Estimated by a model fitted to DFT

1. Fd3̄m LiZn(100)/I4̄2d CdSnAs₂(100) stack: surrogate r2SCAN+rVV10 (remark: this method failed a lab check: work of separation) work of interfacial separation 1.4 J/m²
2. Pm3̄m VRh₃(110)/Pnma GdScO₃(100) stack: surrogate r2SCAN+rVV10 (remark: this method failed a lab check: work of separation) work of interfacial separation 2.8 J/m²
3. Fm3̄m TaC(100)/I4/mcm Co₂B(101) stack: surrogate r2SCAN+rVV10 work of interfacial separation 3.7 J/m²
4. P6/mmm YCu₅(0001)/Pm3̄m TiRu(110) stack: surrogate r2SCAN+rVV10 work of interfacial separation 3.8 J/m²